README: all listed values are machine-learned estimates of what the stated method would give and should not be cited as calculations or measurements. Some random noise has been added.

The neutral-pair binding energy (positive when the pair is more stable than its separate neutral parts) for a defect pair in SiGe with the C_i defect next to an interstitial Li atom, according to estimated HSE06, is about 0.8 eV.
Our estimated HSE06 estimate of the binding energy of the added interstitial for the defect in germanium made by adding interstitial H to the vacancy-dopant cluster Bi4V (remark: all defects neutral) is 1.2 eV.
If you need the stepwise interstitial binding energy for the complex formed when an interstitial Sc atom joins a single Bi4V defect in silicon (remark: all defects neutral), estimated HSE06 gives 1.1 eV.
Here the pairwise binding energy for one Pd atom in place of a host Si atom and Ti on a host lattice site on neighbouring sites in silicon (remark: all defects neutral) is given by estimated HSE06 as about 1.34 eV.
Here the pair dissociation energy (energy needed to split the neutral pair into isolated neutral defects) for the N_i defect and an interstitial Fe atom on neighbouring sites in SiGe, ordered as zinc blende (the real alloy is random) is given by estimated HSE06 as about 1.5 eV.
At the estimated HSE06 level, the total binding energy (neutral cluster relative to all its separate neutral parts, positive if bound) for a vacant site bordered by two In in substitutional positions in silicon is 3.7 eV.
If estimated HSE06 is used for SiGe, ordered as zinc blende (the real alloy is random) containing the Zn_Ge substitutional defect and an interstitial Sc atom as nearest neighbours, the resulting defect binding energy (pair and separate parts all uncharged, positive means bound) is 2.2 eV.
Estimated binding energy (separated minus paired, all defects neutral) for interstitial Na next to a single Zr interstitial in SiGe (estimated HSE06): about 1.34 eV.
Estimated HSE06 puts the neutral complex binding energy for the first-neighbour pair formed by a single Fe interstitial and a single Mo interstitial in silicon at 0.9 eV.
